Surrogate-model predictions

Calculations on rhombohedral Ga₂O₃(0001) on a CaCO₃(0001) substrate with ML-estimated r2SCAN+rVV10 yield a separation work of 1.29 J/m².